Predictions of a model fitted to DFT for real and hypothetical materials.

With ML-r²SCAN, we obtain for Pt4PdGa12 in Im-3m a formation energy of -0.5 eV per atom.